Estimates, from a fitted model

Columns: ML-estimated formation enthalpy [eV/atom]; ML-estimated elastic modulus [gigapascals]; ML-estimated linear coefficient of thermal expansion [10⁻⁶/K]
NbCl4Br, -1.3 18.6 30.8
RbAu6, -0.12 68 17.7
Ca4Na3P4O26Cl3, -2.0 59 23.2
Sr3N2, -0.70 69 15.6
Ba3Fe2CuTe2S11, -1.0 47.7 14.3
Ga5Nb2, -0.32 223 11.5
Na12As4S13, -1.0 28.6 31.0
LuS3Eu (space group Pnma, no. 62), -2.3 84 10.6
GaCl, -0.9 24.6 26.6
VNO, -1.5 156 8.5
Pr3Ni2, -0.27 36.2 15.6
SrZn7O8, -1.9 100 6.2
Yb5Rh4, -0.67 80 14.0
K6Li3NbAs2O12, -2.2 52 25.2
K4ZrSi3O10, -3.0 91 13.4
La0.5Y0.5H3, -0.62 113 14.3
Sr2PClO4 (space group Pbcm, no. 57), -3.2 83 15.8
Y2Nb, 0.00 66 9.4
YbSc2, -0.06 47.9 14.6
Bi2C2S7, -0.10 34.4 17.6
GaAs0.9Bi0.1, -0.36 102 6.1
CaNd2O4, -3.6 147 12.0
PdP2O5 (space group C2/c), -2.0 51 13.2
Rb3Mn3NbCl14, -1.8 19.8 26.2